ML-DFT-r2SCAN predicts that Ni9NbSb2 [P4/mmm] has a resistivity–mean free path product along the best axis of 16.5 ×10⁻¹⁶ Ω m².
ML-DFT-r2SCAN gives Tb2Ni8Ge6RuPt [P-62m] a lowest plasmon frequency of 17.5 eV.